Machine-learning estimates, not calculations

Compound; Theory; Remark; Work of separation [J/m^2]
Zn(0001) (P6₃/mmc) deposited on MgSb₂O₆(100) (P4₂/mnm); ML-r2SCAN+rVV10; this method failed a lab check: work of separation; 1.29